Task: estimate the ML-r²SCAN result for the Al–Sn exchange defect in Al4 O8 Sn1 (space group C2/m) (charge: 0).
Answer: swap energy ΔE_swap for two nearby atoms 0.62 eV

Task: estimate the ML-r²SCAN result for Mn1 Pd1 Pt2 (space group P4/mmm).
Answer: electron-phonon resistivity at 300 K 9.2 μΩ-cm